La3Ir4P4 (#71) by ML-r²SCAN → Poisson's ratio (μ) 0.282
amorphous P22Te44S34 by ML-r²SCAN+rVV10 (remark: a learned potential made the glass) → average coordination number 2.3
PrHfF7 (#4) by ML-r²SCAN+U → highest longitudinal-optic mode frequency at the Brillouin zone centre 631 cm-1
Ta2VRh (#225) by ML-r²SCAN → asymptotic Curie temperature 71 K
V2Cr5NiRhW (#216) by ML-r²SCAN → stiffness coefficient c44 97.8 GPa
Mn2O3 (#69) by ML-r²SCAN → Debye temperature ΘD based on the mean phonon frequency ⟨ω⟩ 721 K
Y2Pd4Ga3Zn (#166) by ML-r²SCAN → spectral reflectance R(λ) at 650 nm 71.8 %
Ga4ScBi2Te (#121) by ML-r²SCAN+rVV10 → crystal binding energy relative to isolated atoms 3.21 eV/atom